Properties predicted by machine learning for materials that may not exist (not first-principles results):

When a (100)-oriented surface of indium tantalum nitride (InTa31N32) [Pm-3m] is calculated with ML-r2SCAN, the surface energy γ is 1.07 J m-2.
When NiScGa5Hf(SbO3)8(0001) [R3] is calculated with ML-r2SCAN, the surface energy γ is 0.46 J m-2.
We ran ML-r2SCAN on a (112)-oriented surface of niobium platinum silicide (NbPtSi) [Pnma] and found that its surface energy γ is 2.00 J m-2.
We ran ML-r2SCAN on a (001)-oriented surface of potassium zinc tin phosphide (K2Zn3SnP4) [Cm] and found that its surface energy γ is 0.38 J m-2.
When PbGeTeO6(0001) [P-31c] is calculated with ML-r2SCAN+rVV10, the surface energy γ is 0.57 J m-2.
We ran ML-r2SCAN on intermetallic Hf6Ta3GaBi2(12-38) [R-3m] and found that its surface energy γ is 1.59 J m-2.
We ran ML-r2SCAN+rVV10 on a (21-31)-oriented surface of indium tin selenide (In2SnSe) [R3m] and found that its surface energy γ is 0.47 J m-2.
We ran ML-r2SCAN on intermetallic NiHf4Al(02-21) [R-3m] and found that its surface energy γ is 1.99 J m-2.
We ran ML-r2SCAN on Si3N4(211) [P-43m] and found that its surface energy γ is 3.03 J m-2.
When the (321) surface of Zn4P6ON12 [I-43m] is calculated with ML-r2SCAN, the surface energy γ is 2.22 J m-2.
When a (10-11)-oriented surface of scandium gold magnesium germanide (ScAuMg4Ge2) [R-3m] is calculated with ML-r2SCAN, the surface energy γ is 0.86 J m-2.
We ran ML-r2SCAN on intermetallic Li3Zr3Sn2(001) [C2/m] and found that its surface energy γ is 0.87 J m-2.
When intermetallic RuGaAl(110) [Fdd2] is calculated with ML-r2SCAN, the surface energy γ is 1.96 J m-2.
When the (103) surface of Ba2Mg [I4/mmm] is calculated with ML-r2SCAN+rVV10, the surface energy γ is 0.47 J m-2.
We ran ML-PBEsol on a (001)-oriented surface of copper germanide (Cu2Ge) [P4/nmm] and found that its surface energy γ is 1.01 J m-2.
When a (010)-oriented surface of zirconium oxide (ZrO2) [P2_1/c] is calculated with ML-r2SCAN, the surface energy γ is 1.52 J m-2.